Machine-learning estimates for real and hypothetical materials:

Calculations on K$_4$AuOCl in Cmcm with ML-DFT-r2SCAN (remark: without LO-TO splitting) yield a maximum zone-center phonon frequency (no LO-TO splitting) of 340 1/cm. Calculations on HfZr$_7$Pd$_2$S$_{15}$ in Pm with ML-DFT-r2SCAN (remark: without LO-TO splitting) yield a maximum zone-center phonon frequency (no LO-TO splitting) of 379 1/cm.